Machine-learning estimates, not calculations

compound	space group	case	method	remark	result
zinc-blende ZnS	F-43m	Ba on Zn's site next to P on S's site	estimated HSE	-	E_b for neutral pair from neutral constituents (energy cost of separating the pair) 0.3 eV
cubic Y2O3	Ia-3, cubic	pair made of a F atom occupying an O lattice site and a S atom occupying an O lattice site	surrogate HSE	-	E_b for F_O• + S_O•••• → (F_O–S_O)••••• (energy cost of separating the pair) -0.87 eV
ZnO	-	pair made of an Al atom occupying a Zn lattice site and Be at an interstitial site	surrogate HSE	-	E_b for neutral pair from neutral constituents (energy cost of separating the pair) -0.94 eV
zinc-blende SiGe	F-43m	P on Si's site next to Pt on Ge's site, an ordered alloy	ML-estimated HSE	shallow levels aren't counted	E_c − ε(0/-) 0.42 eV